However they are worded, all statements below give machine-learned estimates of the named method's results, not calculations or measurements. Some random noise has been added.

If you need the neutral-pair binding energy (positive when the pair is more stable than its separate neutral parts) for the nearest-neighbour configuration of Ag on the Ga sublattice and the Sb monovacancy in zinc-blende GaSb, ML-predicted HSE06 gives 1.1 eV.
With exchange and correlation described by ML-predicted HSE06, the pair stabilization energy (energy saved by combining two neutral defects into a neutral complex) for one Fe atom in place of a host W atom in the first coordination shell of an extra Hf atom between lattice sites in bulk 2H-WS2 is 1.94 eV.
Our ML-predicted HSE06 estimate of the pairwise binding energy for a complex of In on the Al sublattice and one Bi atom in place of a host Al atom at nearest-neighbour separation in AlN (P63mc) (remark: all defects neutral) is 0.6 eV.
Method: ML-predicted HSE06; property: neutral complex binding energy; structure: a pair of adjacent defects in monolayer WS2 comprising Ag substituting for W and N on the S sublattice; value: 0.5 eV.
Entry for the 1NN complex of an extra Ta atom between lattice sites with the Pt_Sn substitutional defect in SnO: ML-predicted HSE06 pair stabilization energy (energy saved by combining two neutral defects into a neutral complex) = 1.6 eV.
The defect-defect binding energy for BAs containing N occupying one As site and a single P atom replacing B as nearest neighbours (remark: all defects neutral), according to ML-predicted HSE06, is 2.16 eV.
According to ML-predicted HSE06, the pair binding strength (energy by which the neutral pair lies below its separate neutral constituents) for one C atom in place of a host O atom as a nearest neighbour of a single La vacancy in hexagonal La2O3 equals 2.6 eV.
Note that the ML-predicted HSE06 neutral-pair binding energy for one Br atom in place of a host S atom and Sr at a site normally held by W on neighbouring sites in monolayer WS2 is 2.92 eV.
The table lists the ML-predicted HSE06 binding energy (energy released when two neutral defects form a neutral pair) for the centre in zinc-blende CdTe resulting from the capture of interstitial W by a vacant Cd site as about 3.6 eV.
Applied to the Nb_i defect as a nearest neighbour of F substituting for O in Ga2O3 (C2/m), ML-predicted HSE06 gives the pair binding strength (energy by which the neutral pair lies below its separate neutral constituents) as about -1.4 eV.
ML-predicted HSE06 puts the pair binding energy for a complex of one Se atom in place of a host As atom and a single Nb interstitial at nearest-neighbour separation in zinc-blende AlAs (remark: all defects neutral) at 0.5 eV.
The ML-predicted HSE06 functional places the pair binding energy for the first-neighbour pair formed by an extra Ni atom between lattice sites and the C interstitial in zinc-blende CdTe (remark: all defects neutral) at 2.68 eV.
The ML-predicted HSE06 pair binding strength (energy by which the neutral pair lies below its separate neutral constituents) for a vacancy on the Zn sublattice and the La-on-Zn substitution side by side in crystalline InGaZnO4, with Ga and Zn ordered in rows is 3.6 eV.
In this work, the defect-defect binding energy for a single P atom replacing O next to one C atom in place of a host O atom in ZrO2 (P21/c) (remark: all defects neutral) at the ML-predicted HSE06 level is about 2.60 eV.
Next is the first-neighbour pair formed by a vacant O site and substitutional Li on the La site in hexagonal La2O3 (remark: all defects neutral), where ML-predicted HSE06 puts the pairwise binding energy at about 5.4 eV.
With ML-predicted HSE06, the defect-defect binding energy for the nearest-neighbour pair of Ag on the Ge sublattice and N substituting for O in GeO2 (P42/mnm) (remark: all defects neutral) is about 1.03 eV.
